Machine-learned estimates follow: all values approximate what the named method would give, and none is a calculation or measurement. Some random noise has been added.

Going by ML-r²SCAN+rVV10, the film-substrate work of separation (including relaxation, with the impurity remaining on the surface where it is more stable) for the Ta (110)/MgO (001) boundary decorated with 5.7 atoms/nm² of Cr (remark: this method failed a lab check: a work of adhesion's change between two substrates) should be about 1.4 J m⁻².
For the relaxed work of separation of Pt (001) in contact with C54-type TiSi2 (001) across an interface containing 1.1e15 Zr atoms per square centimetre (remark: not checked against measurements), ML-r²SCAN yields 3.2 J m⁻².
What does ML-r²SCAN+rVV10 give for the relaxed separation work (lower of the values for leaving the impurity on the film or on the substrate) of the Ag (111)-on-B-terminated TiB2 (0001) interface carrying 7.2e14 O atoms per square centimetre (remark: this method has passed no lab check, and failed one on pairs that react)? 1.4 J m⁻².
This section concerns Cu (111) bonded to MgGa2O4 (001) with 4.3 atoms of S per square nanometre in between (remark: this method failed a lab check: a work of adhesion's change between two substrates), whose impurity-modified work of separation in ML-r²SCAN+rVV10 is 0.3 J m⁻².
Turning to the Ru (0001)/Ta2C (01-12) junction incorporating H at a coverage of 3/4 ML (remark: not checked against measurements), the ML-r²SCAN relaxed separation energy per unit area amounts to about 2.34 J m⁻².
The ML-r²SCAN+rVV10 number for the relaxed separation work of the Cr (110)/Ta2C (0001) interface after the addition of H at 0.19 monolayer coverage (remark: this method has passed no lab check, and failed one on pairs that react) is 5.09 J m⁻².
